Approximate values from a learned model for real and hypothetical materials:

With ML-r2SCAN, we obtain for BaRuO4 [P-1] a separation of the two highest valence bands in the VBM spin channel of 0.008 eV.